Surrogate-model predictions

compound & symmetry & case & method & E$_{surf}$ [J m⁻²] \\
\hline
(110) ClF$_{12}$GdK$_4$Tl surface & #8 & - & ML-DFT-r2SCAN & 0.27 \\
MgTi3C2N2 & R-3m & (0001) surface & ML-DFT-r2SCAN & 2.65 \\
Ag2MgSnSe4 & I-42m & (102) surface & ML-r²SCAN+rVV10 & 0.50 \\
(110) ErHfN$_2$ surface & #141 & - & ML-DFT-PBEsol & 1.58 \\